Rough figures, taken from calculations and perturbed at random.

System: migration of the Ag_Au–V_Au pair in cubic Au (Fm-3m, No. 225, fcc); functional: approximate DFT (r2SCAN); impurity-vacancy binding energy (positive for attraction): about 0.0 eV.
The value we adopt for the approximate r2SCAN+rVV10 with HSE06 band edges conduction-band offset (Ta₂O₅ minus AlAs) of a Ta₂O₅(100) (C2/c)/AlAs(110) (F-43m) stack is -0.5 eV.
For the relative energy (In site in the 2nd atomic layer of In₀.₅Al₀.₅As vs. main interface site) of Ge in place of Al or In at the interface of In0.5Al0.5As on InP(001) (1.43×10¹⁴ per cm²), approximate DFT (r2SCAN) yields about 0.01 eV.
The approximate DFT (r2SCAN) prediction for the lowest energy found relative to the nearest-neighbour configuration for defects 5.68 Å apart in charge state +2 of Si on Al's site next to Si on Al's site in zinc-blende AlAs (F-43m) is -0.35 eV.
The approximate PBE0 data give the E_b (positive = bound) for Al_Hf⁻¹ + V_O⁺¹ → (Al_Hf-V_O)⁰ for a defect pair of an Al-for-Hf substitution and a missing O atom (Al_Hf–V_O) in monoclinic HfZrO₄ (Pc, No. 7, chemically ordered alloy) as about 0.3 eV.
Going by approximate DFT (r2SCAN), the ΔE_m for 3D migration for migration of the Sc_Zn–V_Zn pair in cubic ZnS (F-43m, No. 216, zinc-blende, 1- charge state) should be about 1.3 eV.
The entry for a defect pair of a Zr-for-Si substitution and a native O interstitial (Zr_Si–Oᵢ) in alpha-quartz SiO₂ (P3₂21, No. 154) records the approximate hybrid DFT (HSE06) E_b (positive = bound) for neutral defects as 1.03 eV.
With the approximate hybrid DFT (HSE06) functional, the E_b (positive = bound) for Fermi energy at the conduction band edge for a defect pair of a C substitutional and a P substitutional (C_Si–P_Si) in Si-I works out to 0.3 eV.
At the approximate r2SCAN+rVV10 with HSE06 band edges level, the conduction-band offset (ZrSSe minus In₂Se₃-up) for ZrSSe on In2Se3-up is 0.92 eV.
